Approximate values from a learned model (not first-principles results).

| Crystal | Symmetry | System | Theory | Energy of formation [eV] |
|---|---|---|---|---|
| Au2Al14UCa3Sr3 | I-4m2, tetragonal | neutral missing U atom, at the U-rich extreme | ML-r2SCAN | 2.14 |
| In2Pd3S7 | Ccce, orthorhombic | neutral missing S atom, at the S-rich extreme | ML-r2SCAN | 1.25 |
| ZnMn2P2O8 | P1, triclinic | neutral missing O atom, at the O-rich extreme | ML-r2SCAN+U | 4.35 |
| Ra5Ta2O11 | C2/c, monoclinic | neutral missing O atom, at the O-rich extreme | ML-r2SCAN | 1.17 |
| Ga6Nb4Mn6TaSc2 | P3m1, trigonal | neutral missing Sc atom, at the Sc-rich extreme | ML-r2SCAN | 2.74 |
| Ga4Ba3O9 | Cmm2, orthorhombic | neutral missing O atom, at the O-rich extreme | ML-r2SCAN | 4.07 |
| Cu3SiSe4 | I-42m, tetragonal | neutral missing Se atom, at the Se-rich extreme | ML-r2SCAN | 2.07 |
| WNdN3 | Pna2_1, orthorhombic | neutral missing N atom, at the N-rich extreme | ML-r2SCAN | 1.91 |
| In2MgSe4 | R-3m, rhombohedral | neutral missing Se atom, at the Se-rich extreme | ML-r2SCAN | 1.73 |
| ScPt2O4 | Imma, orthorhombic | neutral missing O atom, at the O-rich extreme | ML-r2SCAN | 2.53 |
| KCsGeSe2S | C2/m, monoclinic | neutral missing S atom, at the S-rich extreme | ML-r2SCAN+rVV10 | 1.87 |
| NiBSb2 | Cmcm, orthorhombic | neutral missing Ni atom, at the Ni-rich extreme | ML-r2SCAN | 1.47 |